Within ML-r2SCAN+U, Y8Cu3Ge4AuO24 in P21/c (remark: without LO-TO splitting) is found to have a highest phonon wavenumber at q = 0 (without LO–TO splitting) of 793 cm⁻¹.
Within ML-r²SCAN, potassium lanthanum tetraphosphate in P21 (remark: without LO-TO splitting) is found to have a highest phonon wavenumber at q = 0 (without LO–TO splitting) of 1311 cm⁻¹.